Learned estimates of DFT results for possibly hypothetical materials (not simulated directly).

- monoclinic MgMn(PO4)2 (C2/m, No. 12): ML-hybrid DFT (HSE06) clamped-ion dielectric permittivity ε(∞) 3.7
- orthorhombic YScO3 (yttrium orthoscandate) (Pnma, No. 62): ML-hybrid DFT (HSE06) clamped-ion dielectric permittivity ε(∞) 4.0
- monoclinic Ra2CaSb4S7O4 (Cc, No. 9): ML-DFT (r2SCAN) high-frequency dielectric constant ε∞ (r2SCAN) 5.9
- triclinic CaSiIrO6 (P1, No. 1): ML-r2SCAN and HSE06 clamped-ion dielectric permittivity ε(∞) 5.5
- triclinic Sc2Se5O13 (P-1, No. 2): ML-hybrid DFT (HSE06) clamped-ion dielectric permittivity ε(∞) 3.5
- cubic Ca2SnSiO6 (Fm-3m, No. 225): ML-hybrid DFT (HSE06) clamped-ion dielectric permittivity ε(∞) 3.5
- rhombohedral Tl3TaSe3S (R3m, No. 160): ML-r2SCAN and r2SCAN+rVV10 clamped-ion dielectric permittivity ε(∞) 6.9
- CdPtCl6 (P-31c): ML-r2SCAN and r2SCAN+rVV10 clamped-ion dielectric permittivity ε(∞) 3.9
- SbGa2F9 (P321): ML-hybrid DFT (HSE06) clamped-ion dielectric permittivity ε(∞) 2.4
- Na3NO4 (Pnma): ML-DFT (r2SCAN) clamped-ion dielectric permittivity ε(∞) 2.3
- ZnSc2Se4 (Pnma): ML-hybrid DFT (HSE06) clamped-ion dielectric permittivity ε(∞) 7.1
- triclinic GeSbS (P-1, No. 2): ML-hybrid DFT (HSE06) clamped-ion dielectric permittivity ε(∞) 10
- MgNi9O10 (P-1): ML-hybrid DFT (HSE06) clamped-ion dielectric permittivity ε(∞) 4.8
- monoclinic LaYGe2S7 (C2/c, No. 15): ML-DFT (r2SCAN) clamped-ion dielectric permittivity ε(∞) 5.9
- Sr9SiGe2H6 (P1): ML-DFT (r2SCAN) clamped-ion dielectric permittivity ε(∞) 8
- cubic Ca6MgZn2Cu3O12 (Pm-3n, No. 223): ML-hybrid DFT (HSE06) clamped-ion dielectric permittivity ε(∞) 4.1
- orthorhombic InPS3 (Pna2_1, No. 33): ML-r2SCAN and r2SCAN+rVV10 clamped-ion dielectric permittivity ε(∞) 6.9
- orthorhombic CaCdSiSe4 (Ama2, No. 40): ML-DFT (r2SCAN) high-frequency dielectric constant ε∞ (r2SCAN) 5.9
- monoclinic Sr4Zr6AsPb4NO24 (Cm, No. 8): ML-DFT (r2SCAN) clamped-ion dielectric permittivity ε(∞) 4.6
- triclinic LuSnS4 (P-1, No. 2): ML-r2SCAN+U clamped-ion dielectric permittivity ε(∞) 6.5
- E-type gadolinium disilicate (Pnma, No. 62): ML-hybrid DFT (HSE06) clamped-ion dielectric permittivity ε(∞) 3.1
- Cs2GeBr6 (P1): ML-hybrid DFT (HSE06) clamped-ion dielectric permittivity ε(∞) 3.2
- K3Ta3Si2O13 (P-62m): ML-DFT (r2SCAN) high-frequency dielectric constant ε∞ (r2SCAN) 3.7
- MgSc2HfSe6 (R3): ML-DFT (r2SCAN) clamped-ion dielectric permittivity ε(∞) 8